Values estimated by a neural network.

Calculations on La3Os [R-3c, no. 167] with ML-r²SCAN yield a bulk modulus K of 37 GPa. With an ML model of a learned potential, we obtain for amorphous SiAlMgTiOxNy (Si:Al:Mg:Ti = 36:31:27:6, O:N = 60:40) a mass density (ρ) of 2.9 g/cm³.